Estimates, from a fitted model

ML-estimated formation enthalpy [eV/atom]
As3Gd4 -1.45
Cl2H4NiO2 -1.06
RuSn -0.19
BrNi -0.46
Ga2La3 -0.56
CrCu 0.10
CdEu -0.40
O5Tl2 -0.44
CCu2 0.46
Pnma OSi2 -1.10
ordered W0.5Mo0.5O3 -2.06
Fe2Pd -0.07
Ge4Mn15 -0.14
As0.91P0.09 0.00
Br3H4Li5O3 -1.64
O5PbRb6 -1.37